| Crystal | Space group | Case | Method | Remark | Result |
|---|---|---|---|---|---|
| LiCuBe7 | I41md | (100) surface | ML-LDA | - | surface energy 2.24 J m-2 |
| Pt₂Ge contact on H-terminated diamond(110) | - | - | ML-r²SCAN with HSE06 band edges | this method failed a lab check | n-SBH 4.91 eV |
| amorphous Ge₀.₇Sc₀.₃O₁.₈₅ gate dielectric on GaN | - | - | ML-r²SCAN with hybrid band edges | a learned potential made the glass; this method failed a lab check | conduction band lineup (Ge₀.₇Sc₀.₃O₁.₈₅ measured from GaN) 1.35 eV |
| HfTiO4 | P21/c | - | ML-r2SCAN | - | static εr 88 |
| YTa₃O₉ (2 1 0) surface | P2₁, #4 | from the bulk band edges | ML-r2SCAN | - | ionization energy 7.49 eV |
| P-31m PbSb2O6(11-20) on R-3 NiTiO3(0001) | - | - | ML-r²SCAN+rVV10 with HSE06 band edges | - | valence band lineup (PbSb₂O₆ measured from NiTiO₃) -0.08 eV |
| non-crystalline Ge₇Sb₄₃Te₅₀ (at.%) | - | - | an ML model of a learned potential | - | ρ_mass 5.97 g/cc |
| La₂Si₂O₇(001) [P2₁/c]/BN(0001) [P6₃/mmc] interface | - | - | ML-r²SCAN+rVV10 with HSE06 band edges | - | valence band lineup (La₂Si₂O₇ measured from BN) -1.18 eV |
| BaPtSeO₆ | P312, #149 | - | ML-r2SCAN | - | directionally averaged lattice thermal conductivity κl at 300 K for a monoisotopic composition (Peierls–Boltzmann equation, r2SCAN) 8.9 W m-1 K-1 |
| Eu3Co4Ga4 | Immm | (105) surface | ML-r2SCAN | - | E_vac − EF 3.39 eV |
| CsSr₂Nb₃O₁₀ | P4/mmm, #123 | - | ML-r2SCAN | without LO-TO splitting | top zone-centre optical mode 909 cm⁻¹ |
| CaSr2MgSe4 | Cmcm | - | ML-r²SCAN+rVV10 | - | hole effective mass 1.09 m0 |
| Sn6TaOF15 | Cc | - | ML-r2SCAN | - | static εr 19.4 |
| Co4Ge3Te5 | Pca21 | (010) surface | an ML model of the study of adsorption in HSE06+D4 (starting from r²SCAN's structures) | - | hydrogen adsorption energy E_ads at the HSE06-D4 level -0.49 eV |
| K₂NpSe₄ (0 1 0) surface | P2₁/m, #11 | from the bulk band edges | ML-HSE06 | - | ionization energy 4.95 eV |
| amorphous La66Se19Ta15 oxide | - | - | ML-r2SCAN | a learned potential made the glass | predicted electronic gap counting tail states 3.66 eV |
| Sc₄Pd₂PtZn | R-3m, #166 | - | ML-r2SCAN | without LO-TO splitting | top zone-centre optical mode 247 cm⁻¹ |
| CaYCr₂CuS₆ | Cmcm, #63 | - | ML-HSE06 | - | high-frequency dielectric constant ε∞ 7.83 |
| Bi₁₂HfS₂₀ | P2₁2₁2, #18 | - | ML-r²SCANh | without LO-TO splitting | top zone-centre optical mode 354 cm⁻¹ |
| Bi₁₀SbIrBr₁₀ | R-3, #148 | neutral Br vacancy, in the bromine-rich limit | ML-r²SCAN+rVV10 | - | formation energy E_f 2.24 eV |
| BeGaSiN3 | P-3 | - | ML-r2SCAN | - | ion-clamped dielectric constant (r²SCAN) 4.54 |
| Er₂TeSe | R3m, #160 | - | ML-r²SCAN+rVV10 | - | rigidity modulus 46.5 GPa |
| non-crystalline Ge₆₁Se₂₃S₁₆ (at.%) | - | - | ML-HSE06 | a learned potential made the glass | predicted Eg (without band tails) 1.64 eV |
| Fe₃TcO₈ | C2, #5 | O vacancy, Δμ at the growth limit of lowest defect ΔHf | ML-r²SCAN with HSE06 band edges | further charges may be stable | formation energy (EF = Eg/2) 0.34 eV |
| amorphous Al₂O₃ with a largely disordered Zr₃Tc metal gate, with 4.5 interfacial O atoms per nm² | - | - | ML-r2SCAN | a learned potential made the glass; this method failed a lab check | effective metal work function 3.50 eV |
| TaZnPtS₄ (3 1 0) surface | P4/m, #83 | - | ML-RPBE | - | RPBE Ead(CO) -1.02 eV |
| non-crystalline ZrO₂–Ta₂O₅–HfO₂ (85.4 mol% ZrO₂, 8.1 mol% Ta₂O₅, 6.5 mol% HfO₂) | - | - | ML-r²SCAN+rVV10 | a learned potential made the glass | tensile modulus 134 GPa |
| Pd(100) contact to single-layer GaS | - | - | ML-r²SCAN+rVV10 | - | unrelaxed W_sep 1.33 J m-2 |
| Zn₄YO(BO₃)₃ | Cm, #8 | O vacancy | ML-HSE06 | further charges may be stable | trap level Et − Ev (0/1−) 4.92 eV |
| KCo4BSe8 | F-43m | - | ML-r2SCAN | - | rigidity modulus 40.4 GPa |
| Ra₁₀La₅Al₄Bi₆Rh₅O₄₀ | I4mm, #107 | - | ML-r2SCAN | - | hole effective mass 2.91 m0 |
| Ta₂C contact on β-Ga₂O₃(001) | - | - | ML-r2SCAN | - | interfacial energy -0.13 J m-2 |